Machine-learning estimates, not calculations

[estimated r2SCAN+rVV10] R-3m NaInSe2(01-12) on P-421m BaS3(100): work of separation per unit area = 0.5 J m⁻²
[estimated r2SCAN+rVV10] Bi(0001) bonded to SnO2(100) (remark: this method failed a lab check: a work of adhesion's change between two substrates): interface separation energy = 0.51 J m⁻²
[estimated r2SCAN+rVV10] P63/mmc CuScO2(11-20) on Pm-3m KMgF3(100): work of separation per unit area = 1.06 J m⁻²
[estimated r2SCAN+rVV10] P6/mmm NdGa2(10-12) on I4/mcm Zr2Si(211): work of separation per unit area = 2.69 J m⁻²
[estimated r2SCAN+rVV10] Pmc21 AlInN2(100) [wurtzite (11-20)] on I4/mmm Sr2TiO4(001): work of separation per unit area = 2.39 J m⁻²
[estimated r2SCAN+rVV10] Pnma Pd3B(010) on P6/mmm YCu5(10-10): work of separation per unit area = 3.42 J m⁻²
[estimated r2SCAN+rVV10] Fm-3m Ir(100) on P63/mmc PtSn(10-10): work of separation per unit area = 3.39 J m⁻²
[estimated r2SCAN+rVV10] Li(110) on Nb2O5(100) (B-type pentoxide structure) (remark: this method failed a lab check: a work of adhesion's change between two substrates): interface separation energy = 2.26 J m⁻²
[estimated r2SCAN+rVV10] Pm-3m MgAg(100) on Fm-3m ThP(100): work of separation per unit area = 1.41 J m⁻²
[estimated r2SCAN+rVV10] P-31c Ti3O(0001) on Fm-3m HgPo(100): work of separation per unit area = 2.95 J m⁻²
[estimated r2SCAN+rVV10] Pm-3m CuAu3(100) on Pm-3m VIr3(111): work of separation per unit area = 3.78 J m⁻²
[estimated r2SCAN+rVV10] P-6m2 NbN(10-12) on Fm-3m NaBr(100) (remark: this method failed a lab check: work of separation): work of separation per unit area = 0.98 J m⁻²
[estimated r2SCAN+rVV10] P-3m1 MgAl2C2(0001) on R-3m KLaO2(0001): work of separation per unit area = 0.17 J m⁻²
[estimated r2SCAN+rVV10] Pm-3m YMg(110) on F-43m ZnS(110) (remark: this method failed a lab check: work of separation): work of separation per unit area = 2.01 J m⁻²
[estimated r2SCAN+rVV10] TiN(001) bonded to HfN(110) (remark: this method has passed no lab check, and failed one on pairs that react): interface separation energy = 2.44 J m⁻²
[estimated r2SCAN+rVV10] R-3m KYS2(0001) on Fmmm Cs2P3(001): work of separation per unit area = 0.6 J m⁻²
[estimated r2SCAN+rVV10] Fm-3m ThN(100) on Pca21 PtGeSe(010) (remark: this method failed a lab check: work of separation): work of separation per unit area = 2.14 J m⁻²
[estimated r2SCAN+rVV10] P63/mmc Zr(0001) on Fd-3m LuIr2(100): work of separation per unit area = 4.46 J m⁻²
[estimated r2SCAN+rVV10] R-3m Ba3V2O8(01-12) on I-42d CuAlSe2(110): work of separation per unit area = 0.81 J m⁻²
[estimated r2SCAN+rVV10] Pnma Pt3Ge2(100) on I4/mmm K2HgO2(110) (remark: this method failed a lab check: work of separation): work of separation per unit area = 1 J m⁻²
[estimated r2SCAN+rVV10] Pm-3m CoAl(111) on R-3m YOF(0001) (remark: this method failed a lab check: work of separation): work of separation per unit area = 1.18 J m⁻²
[estimated r2SCAN+rVV10] Pm-3m LuPd(110) on F-43m GaAs(110) (remark: this method failed a lab check: work of separation): work of separation per unit area = 1.85 J m⁻²
[estimated r2SCAN+rVV10] C2/m TaSb2(10-1) on P4/mmm PdHg(101): work of separation per unit area = 1.28 J m⁻²
[estimated r2SCAN+rVV10] AgMg(110) on YB-ended YB2(11−21) (aluminium diboride structure) (remark: this method has passed no lab check, and failed one on pairs that react): interface separation energy = 1.94 J m⁻²